These calculated values have been blurred a little, so none is exact

Task: estimate the approximate HSE06 result for Ti occupying one Hf site directly beside the N_i defect in monoclinic HfO2 (remark: Ti_Hf–N_i(+5) may not be converged; Ti_Hf–N_i can rearrange into a lower defect; N_i can rearrange into a lower defect).
Answer: pair binding energy for a Fermi level at the host's own trapped hole's level 1.38 eV